Estimates, from a fitted model

For each compound: ML-estimated energy gap [electronvolts]; ML-estimated ΔH_f [eV/atom]; ML-estimated temperature of fusion [kelvins]; ML-estimated atomic volume [Å³]; ML-estimated thermal conductivity [W/(cm K)]
MnAg2SnSe4: 1.3 -0.42 1000 26.6 0.0066
Ni3As2O7.76S0.24 [No. 14]: 3.5 -1.42 1500 11.29 0.040
Rb0.75Cs0.25CeZnS3: 2.7 -1.80 1500 27.5 0.011
GaIrSbO6: 1.6 -1.51 1500 10.70 0.11
KNiAs3O9: 3.8 -1.55 1300 14.23 0.030
Rb2HfBr6: 4.0 -1.93 1100 33.9 0.0060
La2MgPtS6 [No. 14]: 1.4 -1.70 1600 21.3 0.015
Al0.5In0.5N: 2.9 -0.83 2100 12.63 0.28
CdF1.96H0.04: 6.8 -2.41 1300 12.96 0.032
AgPrSe2: 1.6 -1.41 1500 25.2 0.009
Co2NiAs2O8 [No. 14]: 3.3 -1.45 1500 11.54 0.031
Sn0.8Co0.2O2: 3.0 -1.81 1800 11.36 0.13
MnAsS3 [No. 148]: 2.1 -0.53 940 21.3 0.032
Cs3Ba2F7 [No. 139]: 9.6 -3.51 1200 24.0 0.011
Rb1.8Cs4.2Ho21S34H: 2.3 -2.21 1900 26.2 0.012
La2VNi0.8Cu0.2O6: 0.9 -3.00 2000 11.93 0.022